Surrogate-model predictions

## Pnma PdGe(101) on Pm-3m FeNi3(100)
estimated r²SCAN+rVV10 results
work of separation (WoS): 3.87 J/m²

## P6/mmm NbB2(0001) on I4/mcm CoSn2(110)
estimated r²SCAN+rVV10 results
work of separation (WoS): 3.66 J/m²

## Pm-3n Nb3Pt(100) on I4/mcm Zr2Ni(101)
estimated r²SCAN+rVV10 results
work of separation (WoS): 4.24 J/m²

## AlF3 (01-12) (R-3c) on top of KNdTe2 (10-14) (R-3m)
estimated r²SCAN+rVV10 results
work of separation (WoS): 0.69 J/m²

## K(110) on YSi(111) (CrB structure)
estimated r²SCAN+rVV10 results
remark: this method has passed no lab check, and failed one on pairs that react
interfacial cleavage energy: 0.62 J/m²

## Im-3m Na(100) on P63/mmc AgAlO2(10-10)
estimated r²SCAN+rVV10 results
remark: this method failed a lab check: work of separation
work of separation (WoS): 1.07 J/m²

## P63/mmc Zr3Al3C5(0001) on Fm-3m ScB12(111)
estimated r²SCAN+rVV10 results
work of separation (WoS): 3.25 J/m²

## CoSi2 (110) (Fm-3m) on top of CsPbF3 (110) (Pm-3m)
estimated r²SCAN+rVV10 results
remark: this method failed a lab check: work of separation
work of separation (WoS): 0.92 J/m²

## Ni2Ge (100) (Pnma) on top of YMg (110) (Pm-3m)
estimated r²SCAN+rVV10 results
work of separation (WoS): 2.95 J/m²

## I4/mmm Gd2BiO2(101) on P3121 Te(10-10)
estimated r²SCAN+rVV10 results
remark: this method failed a lab check: work of separation
work of separation (WoS): 0.94 J/m²

## Ti (0001) (P63/mmc) on top of Ti6Ge5 (010) (Ibam)
estimated r²SCAN+rVV10 results
work of separation (WoS): 4.25 J/m²

## Fm-3m LaS(100) on Fm-3m KBr(100)
estimated r²SCAN+rVV10 results
remark: this method failed a lab check: work of separation
work of separation (WoS): 0.31 J/m²

## ScSb (100) (Fm-3m) on top of CaCd2P2 (10-11) (P-3m1)
estimated r²SCAN+rVV10 results
remark: this method failed a lab check: work of separation
work of separation (WoS): 0.85 J/m²

## Pt (110) (Fm-3m) on top of BiS2 (110) (C2/m)
estimated r²SCAN+rVV10 results
remark: this method failed a lab check: work of separation
work of separation (WoS): 2.36 J/m²

## Ta2Ni (101) (I4/mcm) on top of BaMg2P2 (0001) (P-3m1)
estimated r²SCAN+rVV10 results
remark: this method failed a lab check: work of separation
work of separation (WoS): 2.99 J/m²

## Nb2B3 (010) (Cmcm) on top of Ba2ZnSb2 (010) (Ibam)
estimated r²SCAN+rVV10 results
remark: this method failed a lab check: work of separation
work of separation (WoS): 1.42 J/m²

## Cr (100) (Im-3m) on top of Ba3GeO (010) (Pnma)
estimated r²SCAN+rVV10 results
remark: this method failed a lab check: work of separation
work of separation (WoS): 0.85 J/m²

## ZnCN2 (110) (I-42d) on top of LiRhO2 (0001) (R-3m)
estimated r²SCAN+rVV10 results
work of separation (WoS): 0.63 J/m²

## I4/mmm HfH2(101) on P6/mmm NbB2(10-11)
estimated r²SCAN+rVV10 results
work of separation (WoS): 2.98 J/m²

## PrMg2 (100) (Fd-3m) on top of MnO (100) (Fm-3m)
estimated r²SCAN+rVV10 results
remark: this method failed a lab check: work of separation
work of separation (WoS): 1.69 J/m²

## HoTe (100) (Fm-3m) on top of TaN (10-10) (P-6m2)
estimated r²SCAN+rVV10 results
work of separation (WoS): 1.54 J/m²

## In (110) (I4/mmm) on top of Nb4N5 (100) (I4/m)
estimated r²SCAN+rVV10 results
work of separation (WoS): 1.35 J/m²

## Zr2InN (0001) (P63/mmc) on top of Cr2AlC (0001) (P63/mmc)
estimated r²SCAN+rVV10 results
work of separation (WoS): 4.85 J/m²

## Mn5Ge3 (10-10) (P63/mcm) on top of ErMg (100) (Pm-3m)
estimated r²SCAN+rVV10 results
work of separation (WoS): 2.7 J/m²